crystal	space group	theory	result
Pa$_3$Ag$_{15}$Sb$_2$O$_{20}$	C2/c	ML-r2SCAN meta-GGA	electron polaron binding energy 64 meV
La6AlTe5	C2/m	ML-r2SCAN+rVV10	stiffness coefficient c$_{44}$ 45.2 GPa